| formula | functional | remark | work of separation [J/m²] |
|---|---|---|---|
| MgCl2(0001) (P-3m1)/MgAl2O4(110) (Fd-3m) | ML-r2SCAN+rVV10 | this method failed a lab check | 0.2 |
| Im-3m Ta(100) on Fm-3m SnF3(100) | ML-r2SCAN+rVV10 | this method failed a lab check | 2.7 |